Surrogate-model predictions

P6_3/mcm Zr5Ge3(10-10) deposited on Pm-3m ScAl3(110)
functional: ML-predicted r2SCAN+rVV10
work of separation: 3.1 J/m²

Fm-3m LiBr(110) deposited on F-43m InSb(100)
functional: ML-predicted r2SCAN+rVV10
work of separation: 0.26 J/m²

P6/mmm ScB2(10-11) on Pbcn FeAl3Si2(110)
functional: ML-predicted r2SCAN+rVV10
work of separation: 2.94 J/m²

Pm-3m RuAl(100) deposited on C2/m BaBiO3(010)
functional: ML-predicted r2SCAN+rVV10
remark: this method failed a lab check: work of separation
work of separation: 2.89 J/m²

Cmcm Hf3AlN(001) deposited on P4_2/mnm MgF2(110)
functional: ML-predicted r2SCAN+rVV10
remark: this method failed a lab check: work of separation
work of separation: 0.89 J/m²

I4/mcm Mo5Si3(101) deposited on Fd-3m YIr2(111)
functional: ML-predicted r2SCAN+rVV10
work of separation: 4.33 J/m²

F-43m GaN(100) deposited on I4/mmm Sr2ZnN2(001)
functional: ML-predicted r2SCAN+rVV10
work of separation: 2.25 J/m²

Cmcm Fe3Al2Si4(021) on I4/mcm Fe2B(211)
functional: ML-predicted r2SCAN+rVV10
work of separation: 3.99 J/m²